Values estimated by a neural network for real and hypothetical materials.

Task: estimate the ML-RPBE result for ZnMo2O4(110) (Ima2).
Answer: H adsorption energy (RPBE) -0.37 eV

Q: What does ML-r2SCAN give for SrNi10Sb6 (Pnma)?
A: The modulus of rigidity is 39.9 GPa.